# Surrogate-model predictions for materials that may not exist

According to ML-DFT-r2SCAN, rhombohedral Mg2Zn3Al (R-3m) has a Drude plasma frequency of 7.26 eV.
At the ML-DFT-r2SCAN level, rhombohedral Ag2Al5 (R-3m) shows a Drude plasma frequency of 8.03 eV.
According to ML-DFT-r2SCAN, orthorhombic Ga6Ni2As3Rh22 (Pbam) has a Drude plasma frequency of 2.55 eV.
At the ML-DFT-r2SCAN level, orthorhombic TmRh2B2 (Fddd) shows a Drude plasma frequency of 3.99 eV.
At the ML-DFT-r2SCAN level, cubic TiZn3Te3Mo3Pd4 (Im-3m) shows a Drude plasma frequency of 2.42 eV.
At the ML-DFT-r2SCAN level, FeNi5Cu2 (I4/mmm) shows a Drude plasma frequency of 5.47 eV.
According to ML-DFT-r2SCAN, Sc3Ru2PdGa3 (P-62m) has a Drude plasma frequency of 3.64 eV.
At the ML-DFT-r2SCAN level, tetragonal Ca5ZnPb6Au4 (P4/mmm) shows a Drude plasma frequency of 4.49 eV.
At the ML-DFT-r2SCAN level, orthorhombic Pd5Te3 (C2221) shows a Drude plasma frequency of 3.00 eV.
According to ML-DFT-r2SCAN, Zr2Pt6GaGe (C2/m) has a Drude plasma frequency of 3.27 eV.
At the ML-DFT-r2SCAN level, tetragonal Ti3Al12V3Pd6Pt2 (P-421m) shows a Drude plasma frequency of 2.07 eV.
According to ML-DFT-r2SCAN, orthorhombic Ag6GaSn (Amm2) has a Drude plasma frequency of 6.77 eV.